# Learned estimates of DFT results for known or invented materials

Crystal & Space group & Case & Method & IP [eV] \\
\hline
lutetium scandium oxide (LuSc3O6) & Ia-3 & (111) surface plane, from the bulk band edges & ML-DFT (r2SCAN) & 6.50 \\
Gd2O2(O2) & C2/m & (201) surface, from the bulk band edges & ML-hybrid DFT (HSE06) & 6.48 \\
BeGeN2(010) slab & Pna21 & from the bulk band edges & ML-DFT (r2SCAN) & 6.46 \\
Y6In4S3N8(101) slab & C2/c & from the bulk band edges & ML-r2SCAN+rVV10 & 4.42 \\
mullite-type Bi2Fe2Ga2O9(100) slab & - & from the bulk band edges & ML-r2SCAN+U & 4.92 \\
SrTeO3(011) slab & P21/m & from the bulk band edges & ML-DFT (r2SCAN) & 5.63 \\
zinc copper oxide (ZnCuO2) & Cmmm & (111) surface plane, from the bulk band edges & ML-DFT (r2SCAN) & 5.27 \\
gallium aluminum phosphide (Ga2AlP3) & I-4m2 & (100) surface plane, from the bulk band edges & ML-hybrid DFT (HSE06) & 5.92 \\